AuBeCs2I3 (P-1, no. 2) by ML-r2SCAN -> electronic permittivity by r2SCAN 3.35
SrBiO3 (R3) by ML-r2SCAN -> electron effective mass 3.2 m_e
NaFeS2 (I-42d), Na on S's site, in the growth that favours it most by ML-r2SCAN with HSE06 band edges (remark: further charges may be stable) -> formation energy with Fermi level in mid gap 1.82 eV
amorphous Ge16Ga25S37Se22 by an ML model of a learned potential -> density 3.79 g/cm³
SnTa5 (Cmmm, no. 65) by ML-PBEsol -> shear modulus 65 GPa
CaGa5Ni (P4/mmm, no. 123) by ML-r2SCAN -> plasma frequency 5.82 eV
interface of In0.75Ga0.25As0.5625Sb0.4375 with In0.4375Al0.1875Ga0.375As0.4375Sb0.5625 on a (001) CdS0.125Se0.875 substrate by ML-HSE06+SOC (remark: this method failed a lab check) -> electron barrier from the first layer into the second 0.37 eV
GaLi3S3 (Pnma, no. 62), Zr(Ga) by ML-DD-RSH-CAM (remark: further charges may be stable) -> transition level above valence band (0/-1) 4.49 eV
C2H10Li2N2O8Si2 (C2/c, no. 15) by ML-r2SCAN+rVV10 -> shear modulus 16.8 GPa
strontium molybdate (001) (scheelite type)–gold (111) interface by ML-r2SCAN+rVV10 with HSE06 band edges -> electron barrier 1.69 eV
Ba2Pd2Se3 (R-3m, no. 166) by ML-HSE06 -> estimated band gap 0.00 eV
AgBr6CrRb2 (C2/m, no. 12) by ML-r2SCAN+U+rVV10 -> formation energy -1.28 eV/atom
P solute in hcp Co at 550 K by ML-r2SCAN -> free energy of segregation to grain boundaries -0.80 eV
(100) Pt2SY6 surface (P2_1/c, no. 14) by an ML model of the study of adsorption in HSE06 (starting from r2SCAN's structures) -> adsorption energy of CO by HSE06 -2.69 eV
BeMgS4Zn2 (I-42m, no. 121) by ML-r2SCAN+rVV10 -> hole mass 0.93 m_e
Ca0.5Pb0.5Zr0.25Hf0.75O3/NaNbO3 on NdScO3(001) by an ML model of a dielectric-dependent hybrid+SOC (remark: this method failed a lab check) -> electron barrier from the first layer into the second -2.17 eV
Cl12HgSb2 (P-1, no. 2), V(Cl) by ML-r2SCAN+rVV10 with HSE06 band edges (remark: further charges may be stable) -> transition level above valence band (0/-1) 2.33 eV
BiO5Sc2 (C2/c, no. 15) by ML-r2SCAN+rVV10 -> formation energy -2.82 eV/atom
GaO6Sr2W (P2_1/c, no. 14) by ML-r2SCAN+U and HSE06 -> static dielectric constant 22.9
BeCaN4Ti2 (Cmcm, no. 63) by ML-r2SCAN -> hole mass 0.71 m_e
anti-PbCl2-type cesium sulfide (101)/tetragonal CuBSe2 (110) interface by ML-r2SCAN+rVV10 with HSE06 band edges -> valence offset (film less substrate) 0.98 eV
hexagonal lithium arsenide (0001)/rhombohedral sodium bifluoride (11-20) interface, coincidence cell 3 by ML-r2SCAN+rVV10 with HSE06 band edges -> valence offset (film less substrate) 7.00 eV
film of ZrMo2 on InAlP2 (001) by ML-r2SCAN -> interface energy -0.31 J/m²
(2-1-11) AlFeMo surface (P3_212, no. 153) by ML-r2SCAN -> surface energy 2.36 J/m2
Fd-3m YPt2(110) on I4/mmm HfH2(101) by ML-r2SCAN+rVV10 (remark: this method failed a lab check) -> work of separation 2.76 J/m²
LiMgP (Pnma) by ML-HSE06 with spin-orbit coupling where it matters, over all directions -> electron effective mass 0.40 m_e
P213 CoSi(100) on F-43m CdSe(110) by ML-r2SCAN+rVV10 (remark: this method failed a lab check) -> work of separation 1.05 J/m²
film of zirconium trialuminide on gallium phosphide (110) by ML-r2SCAN -> interface energy 0.95 J/m²
(110) Ga2La5 surface (Ibam, no. 72) by ML-r2SCAN+rVV10 -> surface energy 0.98 J/m2
AgNbO3/BiAl0.25Sc0.75O3 on SrSnO3(001) by an ML model of a dielectric-dependent hybrid+SOC (remark: this method failed a lab check) -> electron barrier from the first layer into the second 1.05 eV
amorphous Si79Y11Ti5Al5 oxynitride with 33% N by ML-HSE06 (remark: a learned potential made the glass) -> estimated gap with tail states 3.58 eV
Al-terminated Nb2AlC (0001) (211 MAX type)–beryllium (0001) interface by ML-r2SCAN+rVV10 (remark: this method failed a lab check) -> work of separation 3.02 J/m²